Surrogate-model predictions for possibly hypothetical materials (not simulated directly).

manganese (Mn) (space group No. 139), aluminum dissolved at low concentration | ML-r²SCAN | enthalpy of dissolution of the solute from its elemental form: -0.7 eV
Rb2AgNbS4 (space group No. 70) | ML-HSE06 | estimated band gap: 3.1 eV